Crystal	Symmetry	Case	Theory	Result
TcAu3O8	C2	(311) facet	ML-DFT-r2SCAN	surface energy per unit area 0.4 J/m^2
Al2IrRhFe2Ti2	P-4m2	-	ML-DFT-r2SCAN	rigidity modulus 141 GPa